Rough figures, taken from calculations and perturbed at random.

What does approximate r2SCAN meta-GGA give for the interface segregation energy E_seg with respect to bulk Ge of Ga in place of Ge or Si at the interface of Ge on Si0.25Ge0.75(001) (1.59×10¹⁴ per cm²) (remark: the alloy is an ordered stand-in)? about 0.04 eV.
For the interface segregation energy E_seg with respect to bulk Si for an interfacial Zn_Ge or Zn_Si defect in the Si0.5Ge0.5/Si(001) heterostructure (1.69×10¹⁴ per cm²) (remark: the alloy is an ordered stand-in), the approximate r2SCAN meta-GGA value is about -0.47 eV.
Method: approximate r2SCAN meta-GGA; property: interface segregation energy E_seg with respect to bulk Si; structure: an interfacial Pb_Ge or Pb_Si defect in the Si0.5Ge0.5/Si(111) heterostructure (0.65×10¹⁴ per cm²) (remark: the alloy is an ordered stand-in); value: about -0.1 eV.
The approximate r2SCAN meta-GGA functional places the dopant energy at the interface relative to that in bulk GaAs for H_i at the GaAs/Ge(001) heterointerface (1.55×10¹⁴ per cm²) (remark: another sort of site lies lower) at -0.4 eV.
For Sc replacing Ga or In at the interface of In0.5Ga0.5P grown on GaAs(001) (1.56×10¹⁴ per cm²), we find the approximate HSE06 hybrid DFT dopant energy at the interface relative to that in bulk In0.5Ga0.5P to be about 0.1 eV.
Approximate HSE06 hybrid DFT predicts the dopant energy at the interface relative to that in bulk GaN for the chlorine interstitial at the interface between Al0.25Ga0.75N and the GaN(0001) substrate (2.85×10¹⁴ per cm²) (remark: a nearly equal site gives another shift) to be about 0.00 eV.
Method: approximate r2SCAN meta-GGA; property: dopant energy at the interface relative to that in bulk Al0.25Ga0.75N; structure: P incorporated on the N sublattice at the Al0.25Ga0.75N-on-GaN(0001) interface (2.85×10¹⁴ per cm²); value: -0.36 eV.
For an interfacial Be_Ge or Be_Si defect in the Si0.75Ge0.25/Si(001) heterostructure (0.84×10¹⁴ per cm²) (remark: the alloy is an ordered stand-in), the dopant energy at the interface relative to that in bulk Si0.75Ge0.25 expected from approximate r2SCAN meta-GGA is 0.13 eV.
